Estimated by a model fitted to DFT

Within ML-predicted HSE, a P–Na defect pair (P_S–Na_i) in molybdenite (molybdenum disulfide) (space group No. 194) is found to have a binding energy (EF = Ev + Eg/2, positive if bound) of 0.55 eV.

Within estimated HSE, a B–La defect pair (B_N–La_B) in hexagonal boron nitride (remark: shallow levels aren't counted) is found to have a (-1/-2) CTL above the VBM of 4.67 eV.